Estimated by a model fitted to DFT

Within ML-r²SCAN+rVV10, I4/m Ti4O5(101) on Im-3m W(111) is found to have an interfacial work of separation of 4.36 J m-2. P6222 NbGe2(10-11) on P42/mnm SnO2(100) was studied in ML-r²SCAN+rVV10 (remark: this method failed a lab check: work of separation), where its interfacial work of separation equals 1.68 J m-2. Within ML-r²SCAN+rVV10, the Na (110)/PdSi (111) (MnP structure) interface (remark: this method has passed no lab check, and failed one on pairs that react) is found to have an interfacial work of separation of 1.44 J m-2. Within ML-r²SCAN+rVV10, face-centered cubic Pt (100) on tetragonal TlAlF4 (001) (remark: this method failed a lab check: work of separation) is found to have an interfacial work of separation of 0.71 J m-2. Within ML-r²SCAN+rVV10, P4/mbm Nb3B2(100) on P-3m1 ZrS2(0001) (remark: this method failed a lab check: work of separation) is found to have an interfacial work of separation of 1.91 J m-2. Within ML-r²SCAN+rVV10, Fm-3m Na2S(110) on Fm-3m Mg2Si(110) is found to have an interfacial work of separation of 1.34 J m-2. CuAu-type NbIr (101) on CuAu-I-type MnPt (101) was studied in ML-r²SCAN+rVV10, where its interfacial work of separation equals 4.4 J m-2. Within ML-r²SCAN+rVV10, the Pb (001)/MgTiO3 (0001) (ilmenite structure) interface (remark: this method failed a lab check: a work of adhesion's change between two substrates) is found to have an interfacial work of separation of 0.5 J m-2. Fd-3m HfMo2(111) on P6322 Ni3N(0001) was studied in ML-r²SCAN+rVV10, where its interfacial work of separation equals 5.26 J m-2. orthorhombic CrB (010) on tetragonal Mo2N (001) was studied in ML-r²SCAN+rVV10, where its interfacial work of separation equals 5.92 J m-2. the Ti (0001)/V-terminated SrVO3 (001) (cubic perovskite structure) interface was studied in ML-r²SCAN+rVV10 (remark: this method has passed no lab check, and failed one on pairs that react), where its interfacial work of separation equals 3.99 J m-2. the Rh (111)/WB (110) (α-MoB structure) interface was studied in ML-r²SCAN+rVV10 (remark: this method has passed no lab check, and failed one on pairs that react), where its interfacial work of separation equals 4.67 J m-2. Within ML-r²SCAN+rVV10, orthorhombic BaI2 (001) on trigonal Pr2O2S (0001) is found to have an interfacial work of separation of 0.39 J m-2. rhombohedral Ge4As2Te7 (0001) on cubic Cs2PtCl6 (111) was studied in ML-r²SCAN+rVV10, where its interfacial work of separation equals 0.24 J m-2. tetragonal InBi (001) on cubic HfC (100) was studied in ML-r²SCAN+rVV10, where its interfacial work of separation equals 0.75 J m-2. Within ML-r²SCAN+rVV10, rhombohedral Ni3S2 (01-12) on bct In (110) is found to have an interfacial work of separation of 2.11 J m-2. face-centered cubic Pt (100) on orthorhombic perovskite SrNbO3 (100) was studied in ML-r²SCAN+rVV10, where its interfacial work of separation equals 3.82 J m-2. ε-Ni3N (10-11) on hexagonal close-packed Os (10-11) was studied in ML-r²SCAN+rVV10, where its interfacial work of separation equals 5.21 J m-2. Within ML-r²SCAN+rVV10, tetragonal TiAl (101) on rhombohedral PdCoO2 (01-15) is found to have an interfacial work of separation of 4.14 J m-2. I4/mmm In(001) on R-3m MgCN2(01-12) was studied in ML-r²SCAN+rVV10 (remark: this method failed a lab check: work of separation), where its interfacial work of separation equals 0.34 J m-2. cubic SrMg (100) on hexagonal Cr2AlC (10-10) was studied in ML-r²SCAN+rVV10, where its interfacial work of separation equals 1.9 J m-2. Within ML-r²SCAN+rVV10, tetragonal BaNb4O6 (001) on cubic LaMg2 (100) is found to have an interfacial work of separation of 2.61 J m-2. the Rh (111)/PtSi (210) (MnP structure) interface was studied in ML-r²SCAN+rVV10 (remark: this method has passed no lab check, and failed one on pairs that react), where its interfacial work of separation equals 3.55 J m-2. hexagonal YSi2 (10-11) on monoclinic LaNbO4 (22-1) was studied in ML-r²SCAN+rVV10 (remark: this method failed a lab check: work of separation), where its interfacial work of separation equals 0.98 J m-2.